However they are worded, all statements below give machine-learned estimates of the named method's results, not calculations or measurements. Some random noise has been added.

ML-estimated DFT-HSE06 E_bind (positive means attraction) for neutral defects for a pair made of the molybdenum interstitial and phosphorus-site bismuth in InP: about 0.2 eV.
In this work, the complex binding energy for neutral defects (energy cost of separating the pair) for a silver–sulfur defect pair (Ag_Al–Sᵢ) in rhombohedral perovskite LaAlO₃ at the ML-estimated DFT-HSE06 level is 1.08 eV.
The predicted binding energy of the complex (> 0 is attractive) for neutral pair from neutral constituents for the Cu_i–Ga_Si pair in zinc-blende SiGe (atomically ordered alloy), using ML-estimated DFT-HSE06, is 1.4 eV.
For ZnO(11-20) coated with In(101), with Cl impurities at 3.4e14 cm⁻² at the boundary (remark: not checked against measurements), we find the ML-estimated DFT-r2SCAN relaxed work of separation (cost per unit area of detaching the film, with the impurity on the more favourable face) to be 0.8 J/m².
For reference, the ML-estimated DFT-r2SCAN solute segregation energy (energy with the dopant at its preferred interface site less that with it in the semiconductor) for an extra Au atom between lattice sites sitting between the Pd2B film and the Si(001) surface (remark: an idealized interface) is -2.05 eV.
Question: For a single Al atom replacing Si at the boundary between Si(001) and a film of Pt3Sn (remark: an idealized interface), what is the bulk-to-interface transfer energy (dopant energy at the best interface site minus that in the semiconductor) in ML-estimated DFT-r2SCAN? Answer: -1.90 eV.
Property: binding energy E<sub>b</sub> for neutral pair from neutral constituents (energy cost of separating the pair); system: Co on C's site next to Zr on C's site in C (Fd-3m); ML-estimated DFT-HSE06 value: 2.3 eV.
The ML-estimated DFT-HSE06 prediction for the incremental binding energy (separate cluster and interstitial minus the combined complex, all neutral) of one Mn atom in an interstitial position added to a vacancy whose nearest neighbours include one Al in diamond-cubic Ge (Fd$\bar{3}$m) is 2.83 eV.
In the case of the N$_{O}$-Ru$_{i}$ complex in tetragonal SrTiO$_3$ (I4/mcm), the E$_{bind}$ (neutral defects, positive if bound) from ML-estimated DFT-HSE06 is 3.1 eV.
ML-estimated DFT-HSE06 E_bind (positive = bound) for neutral pair from neutral constituents for a complex of an antimony substitutional on selenium and a tin substitutional on zinc in zinc-blende ZnSe: 3.1 eV.
Going by ML-estimated r2SCAN+rVV10, the impurity-modified work of separation for a layer of Ta(110) on a substrate of SrF2(111) with 8.7 F atoms per square nanometre sandwiched between them (remark: this method failed a lab check: a work of adhesion's change between two substrates) should be 0.6 J/m².
For a system consisting of a monovacancy with two Be and two Si substituted in its first shell in Ge (remark: all defects neutral), the ML-estimated DFT-HSE06 cumulative binding energy is 1.05 eV.
As for the tantalum-nitrogen pair (Ta_Al–N_i) in corundum (aluminum(III) oxide), the binding energy for neutral pair from neutral constituents (positive means attraction) with ML-estimated DFT-HSE06 comes out at 6.3 eV.
